Machine-learning estimates, not calculations

At the ML-predicted HSE06 hybrid DFT level, interstitial Co next to interstitial H in 4H-SiC (P63mc) (remark: shallow levels aren't counted) shows a transition level above valence band (+2/+1) of 1.11 eV.
According to surrogate HSE06 hybrid DFT, Fe migration by the interstitial mechanism in ZrO2 (P21/c) (monoclinic, charge +1) has a migration barrier of 2.7 eV.
According to estimated HSE06 hybrid DFT, a pair made of Ge incorporated on the Hf sublattice and Y incorporated on the Hf sublattice in monoclinic ordered Hf0.5Zr0.5O2 (Pc) (alloy with ordered site occupancy) (remark: shallow levels aren't counted) has a transition level above valence band (-1/-3) of 4.4 eV.
According to surrogate HSE06 hybrid DFT, a vacancy of O next to interstitial Co in alpha-Al2O3 (R-3c) (remark: shallow levels aren't counted) has a transition level above valence band (+2/+1) of 3.72 eV.
At the ML-HSE06 hybrid DFT level, Br on O's site next to interstitial Cl in rutile TiO2 (P42/mnm) (remark: shallow levels aren't counted) shows a transition level below conduction band (+2/+1) of 1.31 eV.
At the surrogate HSE06 hybrid DFT level, a pair made of Cl incorporated on the N sublattice and P incorporated on the Si sublattice in sinoite (Si2N2O) (remark: shallow levels aren't counted) shows a transition level above valence band (+1/-1) of 4.4 eV.
According to estimated r2SCAN meta-GGA, Mo(i) migration in zinc-blende GaP (F-43m) (neutral charge state) has a migration barrier of 1.14 eV.
According to surrogate r2SCAN meta-GGA, As(i) migration in ordered crystalline InGaZnO4 (P2/m) (1+ charge state) has a migration barrier of 0.84 eV.